Estimates, from a fitted model

For each compound: ML-estimated hardness [HV]; ML-estimated incompressibility [GPa]; ML-estimated thermal conductivity [W/(m K)]
Sc0.4Ti0.6Al3, 360, 95, 46
Sc2Co2Rh4B, 746, 206, 16
Si7C3, 1600, 155, 60
ScB0.89Rh3C0.11, 1000, 209, 20
Ta0.63Nb0.37C (Fm-3m), 1700, 330, 49
La0.42Sr0.58B6, 3100, 169, 36
CuBi2Se4, 120, 44.0, 0.59
ErRh2Ge2, 524, 142, 19
MnCeFeS3, 270, 63, 1.6
TlSb2Te2S2, 52, 23.7, 0.58
Fe3BC3, 1600, 226, 12
Sn2BO, 507, 65, 24
La4Cu3Mo3O18, 545, 96, 2.3
Co5Se4, 370, 91, 2.3
Ba3DyFe6Si12, 900, 101, 2.6
Cu5Re2SiB10, 1700, 217, 15